Surrogate-model predictions

According to ML-estimated HSE06, a F_C substitution paired with a chlorine interstitial in 4H-SiC (space group P63mc) has a binding energy (positive if they attract) (F_C(0) + Cl_i(-1) → F_C–Cl_i(-1)) of 2.75 eV.
According to ML-estimated DFT-HSE06, a substitutional Mg impurity at the Hf site next to an interstitial vanadium atom in hafnium oxide (HfO2) (space group Pca21) has a binding energy (positive if they attract) (Fermi level at the conduction band's bottom) of -0.6 eV.